Rough figures, taken from calculations and perturbed at random

1. monoclinic HfO2, interstitial H next to a single Nb atom replacing Hf: approximate HSE06 transition level below conduction band (0/-1) 1.86 eV